According to ML-DFT-r2SCAN, tetragonal Ga1 H1 O2 (P-4m2) has a static permittivity of 8.9.
At the ML-DFT-r2SCAN level, Ti2FePdBi2 (I-42d) shows a static permittivity of 37.8.
At the ML-DFT-r2SCAN level, rhombohedral Ag1 Lu1 O2 (R-3m) shows a static permittivity of 10.5.
At the ML-DFT-r2SCAN level, orthorhombic N9 O1 Si5 Y3 (Pbcm) shows a static permittivity of 15.0.